Approximate values: calculated results with some random noise added.

Approximate HSE06 + SOC predicts the conduction band offset E_c(Cd0.1875Mg0.8125Se0.75Te0.25) − E_c(Hg0.625Mg0.375Se0.875Te0.125) for the Hg0.625Mg0.375Se0.875Te0.125/Cd0.1875Mg0.8125Se0.75Te0.25 heterojunction on a (001) Zn0.875Mg0.125Te substrate to be about 1.55 eV.
The predicted (3+/0) CTL below the CBM for a substitutional N impurity at the O site paired with a substitutional Zr impurity at the La site in hexagonal La2O3, using approximate HSE, is 2.90 eV.
Our approximate r²SCAN estimate of the (0/-) CTL above the VBM for a substitutional C impurity at the O site paired with a substitutional Si impurity at the Ga site in β-Ga2O3 is 3.0 eV.
Method: approximate PBE0; property: (+/0) CTL above the VBM; structure: C on N's site next to Zr on Al's site in wurtzite AlN (P63mc); value: 1.6 eV.
Q: What is the approximate r²SCAN 3D migration energy barrier E_m for the Sn–vacancy pair moving on the Co sublattice in Co (P6_3/mmc, No. 194, hcp)? A: about 1.25 eV.
The conduction band offset E_c(GeBi2Te4) − E_c(GaS) that approximate r2SCAN+rVV10 with HSE06 band edges assigns to the GeBi2Te4/GaS vdW heterojunction is -1.1 eV.
Within the approximate r2SCAN+rVV10 with HSE06 band edges approximation, the n-SBH for the YSi2 (11-20) (P6/mmm)/GeSe (100) (Pnma) contact (remark: this method failed a lab check: a barrier's change between two metals on one substrate) takes the value about 0.3 eV.
For the O-doped Cu Σ11(113) grain boundary with one loose-site substitution per 4-fold cell, we find the approximate r2SCAN (Ansatz, on a learned potential's structure, mesh ang: 32) segregation energy per defect to be 0.0 eV.
For W (110) on a TiB (210) substrate, the approximate r2SCAN+rVV10 work of separation (WoS) is about 5.12 J/m2.
The short answer is that the approximate PBE0 pair binding energy for F_O⁺ + V_Ga⁻ ⇌ (F_O-V_Ga)⁰ (positive means attraction) for a substitutional F impurity at the O site paired with a Ga-site vacancy in β-Ga2O3 (C2/m, No. 12) (remark: v_Ga can rearrange into a lower defect) is about 1.3 eV.
In this work, the (2+/+) CTL above the VBM for a substitutional B impurity at the Al site paired with a substitutional Li impurity at the Al site in wurtzite AlN (P6_3mc, No. 186) (remark: the host may rearrange around B_Al–Li_Al(+2); the host may rearrange around B_Al–Li_Al(+1)) at the approximate r²SCAN level is -1.33 eV.
With exchange and correlation described by approximate HSE, the segregation energy from bulk Al0.25Ga0.75N for interfacial N-site C in the Al0.25Ga0.75N/GaN(0001) heterostructure (2.85×10¹⁴/cm²) is about -0.33 eV.
